ZnHf(SeO4)3 (space group R3c) by ML-DFT-HSE06 -> estimated Eg^dir 5.57 eV
ScSbCu4Al2 (space group I41/amd, #141) by ML-DFT-r2SCAN -> volume per atom 15.2 Å^3/atom